Surrogate-model predictions

Calculations on B on Hf's site next to N on O's site in HfO2 in Pca21 with ML-estimated HSE06 (remark: shallow levels aren't counted) yield a (1+/0) donor level above the valence band of 2.5 eV.
With ML-predicted HSE06, we obtain for the Si$_{i}$–Au$_{C}$ pair in zinc-blende SiC (remark: shallow levels aren't counted) a (1+/0) donor level above the valence band of 1.28 eV.